Estimates, from a fitted model

For each compound: ML-estimated static dielectric constant; ML-estimated band gap [electron volts]; ML-estimated Debye temperature [K]
Sr5Ta3.71V0.29O15 33.5, 4.13, 390
Ce0.8Nd0.2O1.975 22.8, 3.15, 440
NdNbTiO6 34.7, 3.54, 470
Ca3Gd4Ta3N3O12 35.6, 2.83, 410
Sm2AgI7 9.2, 2.79, 120
Ba5Au2Se8 14.1, 1.26, 180
tetragonal Rb2TeCl4 [P4/mmm] 6.7, 2.40, 150
In2O2(TeO3) 15.2, 3.52, 330
Mg0.83Zn0.17O 10.9, 6.29, 800
Sr3Hf2Al6O16 11.6, 6.09, 520
HoAs5O14 8.6, 4.60, 380
BaTi(SnS3)3 21.0, 1.73, 240
lanthanum orthoantimonate 15.2, 3.95, 380
PrGa3P4 17.6, 1.22, 370
FeSiTeO6 12.3, 2.73, 520
Sr3CaNb2O9 32.8, 3.88, 460
S2MoO8 8.4, 3.38, 260
CsNdV2O7 11.2, 3.00, 280
Sr2Mn0.92Ti0.08Si2O7 8.8, 4.46, 460
Y2TiO5 15.4, 4.01, 520
Zr12H2O25 22.2, 5.03, 570
Sc0.65Ni0.35TaO4 25.3, 3.85, 470
YTiNbO6 25.2, 3.62, 520
CoAsO3 8.7, 3.18, 400